crystal  space group  case  method  remark  result
CuZn(110) bonded to C49-type TiSi2(001)  -  -  ML-r²SCAN+rVV10  this method failed a lab check  interfacial work of separation 2.65 J/m2
rhombohedral LiBaTiNbO6  R3m  -  ML-DD-r²SCANH with spin-orbit coupling  -  estimated VBM–CBM gap 4.52 eV
monolayer HfS2 on Ir(111)  -  -  ML-r²SCAN+rVV10  -  unrelaxed interfacial cleavage energy 1.37 J/m2
Ca4P2O(101) on top of BaGeO3(001), fit 2  -  -  ML-r²SCAN+rVV10  this method failed a lab check  interfacial work of separation 0.88 J/m2
tetragonal Ba4As2S  I-42d  As-on-Ba antisite  ML-HSE  further charges may be stable  trap level Et − Ev (0/-1) 0.89 eV
In0.9375Ga0.0625As/Al0.5625Ga0.4375As0.4375Sb0.5625 heterostructure grown on InP(110)  -  -  ML-HSE06+SOC  this method failed a lab check  VBO (In0.9375Ga0.0625As relative to Al0.5625Ga0.4375As0.4375Sb0.5625) -0.05 eV
tetragonal Sc3Ir4Zn  P4/mmm  -  ML-r²SCAN  -  estimated VBM–CBM gap 0.00 eV
orthorhombic ordered Cs0.5Li0.5S  Aem2  -  ML-r²SCAN  -  ε∞ 3.47
Ba2BiSb5Se5S6  Cmc21  (100) surface  ML-r²SCAN+rVV10  -  specific surface energy 0.41 J/m2
non-crystalline Te0.62Ge0.2Se0.12As0.06  -  -  an ML model of a learned potential  -  specific mass 5.15 g/cm³
orthorhombic Ti7Si3(001)  Cmme  -  ML-r²SCAN  -  WF 3.78 eV
non-crystalline Al<sub>2</sub>O<sub>3</sub>-HfO<sub>2</sub>-Ta<sub>2</sub>O<sub>5</sub>-Sc<sub>2</sub>O<sub>3</sub> (30.4 mol% Al<sub>2</sub>O<sub>3</sub>, 10.4 mol% Ta<sub>2</sub>O<sub>5</sub> and 7.4 mol% Sc<sub>2</sub>O<sub>3</sub>, balance HfO<sub>2</sub>)  -  -  ML-r²SCAN  a learned potential made the glass  εs 15.0
Ta8FeNi7Rh4  F222  (053) surface  ML-r²SCAN  -  specific surface energy 2.64 J/m2
triclinic Y3Hf(PO4)4  P1  -  ML-r²SCAN  -  bulk modulus B0 103 GPa
rhombohedral Te15SeO48  R-3  -  ML-r²SCANh  -  heat of formation -0.90 eV/atom
Cu2GaAlO4  P-3m1  F on O's site, in the growth that favours it most  ML-r²SCAN with HSE06 band edges  further charges may be stable  E_form (EF at midgap) 1.99 eV
Mn3Se2S  P-3m1  -  ML-r²SCAN+rVV10  -  G-modulus 38.9 GPa
non-crystalline Zr0.79N0.21  -  -  ML-r²SCAN  a learned potential made the glass; the modulus is about 15% above a fully relaxed glass's  modulus of elasticity 109 GPa
Cs6Sm3Sc2SbO12  P-4  -  ML-r²SCAN  4f levels left out  estimated VBM–CBM gap 2.71 eV
TaN(10-10) (P-62m) on top of As(0001)  -  -  ML-r²SCAN+rVV10  this method failed a lab check  interfacial work of separation 2.08 J/m2
Sr2InRuSeO8  Cm  -  ML-r²SCAN+rVV10, without spin-orbit coupling, averaged at 300 K, over all directions  -  average hole effective mass 8.1 m₀
VN  F-43m  -  ML-r²SCAN  -  bulk modulus B0 205 GPa
CuAl6P2  C2/m  -  ML-r²SCAN  -  room-temperature resistivity 16.8 micro-ohm cm
A15 wolfram  -  Sr in dilute solid solution  ML-r²SCAN  -  heat of solution with respect to the pure elemental solute 6.52 eV